Estimated by a model fitted to DFT

Within ML-estimated r2SCAN+rVV10, HfB2(10-11) on CuAlTe2(110) (remark: this method failed a lab check: work of separation) is found to have a work of interfacial separation of 1.53 J/m². Within ML-estimated r2SCAN+rVV10, ScAlO3(100) on SiO2(100) [P41212] is found to have a work of interfacial separation of 3.4 J/m². Fm-3m Yb(110) on P63/mmc GaSe(0001) was studied in ML-estimated r2SCAN+rVV10 (remark: this method failed a lab check: work of separation), where its work of interfacial separation equals 0.92 J/m². Ni5Ge3(100) on ScN(100) was studied in ML-estimated r2SCAN+rVV10 (remark: this method failed a lab check: work of separation), where its work of interfacial separation equals 2.33 J/m². Within ML-estimated r2SCAN+rVV10, a Be(0001)/Si-terminated X1 oxyorthosilicate-structured La2SiO5(010) stack (remark: this method failed a lab check: a work of adhesion's change between two substrates) is found to have a work of separation (WoS) of 0.77 J/m². P63/mmc Er(0001) on P4/mmm FePt(100) was studied in ML-estimated r2SCAN+rVV10, where its work of interfacial separation equals 4.34 J/m². CoSn2(110) on triclinic HfZrO4(110) [baddeleyite (110)] was studied in ML-estimated r2SCAN+rVV10 (remark: this method failed a lab check: work of separation), where its work of interfacial separation equals 0.91 J/m². Within ML-estimated r2SCAN+rVV10, LiGa(111) on Cr5B3(112) is found to have a work of interfacial separation of 2.67 J/m². Within ML-estimated r2SCAN+rVV10, TaN(11-20) [P-6m2] on Ba2BiSbO6(10-11) (remark: this method failed a lab check: work of separation) is found to have a work of interfacial separation of 2.35 J/m². Within ML-estimated r2SCAN+rVV10, a Ca(111)/fluorite-structured CoSi2(110) stack (remark: this method has passed no lab check, and failed one on pairs that react) is found to have a work of separation (WoS) of 2.48 J/m². R-3c Al2O3(01-12) on Cmcm DyCl3(010) was studied in ML-estimated r2SCAN+rVV10, where its work of interfacial separation equals 0.42 J/m². I4/m Ta4N5(001) on Fm-3m ZrC(100) was studied in ML-estimated r2SCAN+rVV10, where its work of interfacial separation equals 2.71 J/m². C2/c Ta6S(10-1) on P42/mnm IrO2(100) was studied in ML-estimated r2SCAN+rVV10, where its work of interfacial separation equals 5.41 J/m². CuAu(110) on Zr5Al3C(10-10) was studied in ML-estimated r2SCAN+rVV10, where its work of interfacial separation equals 3.34 J/m². Within ML-estimated r2SCAN+rVV10, V3B2(110) on MgTe(11-20) (remark: this method failed a lab check: work of separation) is found to have a work of interfacial separation of 1.72 J/m². TiB2(10-12) on AlO2H(100) was studied in ML-estimated r2SCAN+rVV10 (remark: this method failed a lab check: work of separation), where its work of interfacial separation equals 1.01 J/m².